non-crystalline Co0.44B0.33C0.13Y0.1 by ML-r2SCAN (remark: a learned potential made the glass; the modulus is about 15% above a fully relaxed glass's) -> Young's modulus 182 GPa